crystal, symmetry, theory, elastic constant (C33) [GPa]
CuAu2Zn, I4/mmm, ML-DFT-r2SCAN, 159
RaSrScAlSe5, Pmm2, ML-r²SCAN+rVV10 and r²SCAN, 73